Li3Ta4O12 (lithium tantalum oxide) [No. 1]; ML-DFT-r2SCAN; valence-band hole effective mass: 5 m₀
FrK2Au3Sb2 (francium potassium gold antimonide) [No. 166]; ML-r2SCAN+rVV10; valence-band hole effective mass: 0.4 m₀
Ba2HoTaO6 [R3m]; ML-r2SCAN, without spin-orbit coupling, averaged at 300 K; average hole effective mass: 2.5 m₀
Ni2HfSnO6 (nickel hafnium tin oxide) [No. 146]; ML-r2SCAN+U; valence-band hole effective mass: 7 m₀
C2Cl12MgS7Zn2 [No. 161]; ML-r2SCAN+rVV10; valence-band hole effective mass: 12 m₀
CaTl2Cl8 [C2/m]; ML-r2SCAN+U+rVV10; valence-band hole effective mass: 3 m₀
Cl6I2KPt2Tl3 [No. 82]; ML-r2SCAN+rVV10; valence-band hole effective mass: 2.7 m₀
TlBa2LaF8 (thallium barium lanthanum fluoride) [No. 119]; ML-DFT-r2SCAN; valence-band hole effective mass: 4 m₀
Na2LiRhO4 (sodium lithium rhodium oxide) [No. 10]; ML-DFT-r2SCAN; valence-band hole effective mass: 4 m₀
Ba3Ca3Co3FeO12 [No. 8]; ML-r2SCAN+U; valence-band hole effective mass: 3 m₀
CsLiCl2O8 [C2/m]; ML-DFT-r2SCAN; valence-band hole effective mass: 8 m₀
NO2YZr [No. 73]; ML-DFT-r2SCAN; valence-band hole effective mass: 1.7 m₀
As3H9Mn10O3 [No. 2]; ML-r2SCAN+rVV10; valence-band hole effective mass: 2.4 m₀
GeO2SSr [No. 63]; ML-DFT-r2SCAN; valence-band hole effective mass: 1.7 m₀
Fr3AlH6 (francium aluminum hydride) [No. 225]; ML-DFT-r2SCAN; valence-band hole effective mass: 1.1 m₀
Cs3OsN3 (cesium osmium nitride) [No. 176]; ML-r2SCAN+rVV10; valence-band hole effective mass: 6 m₀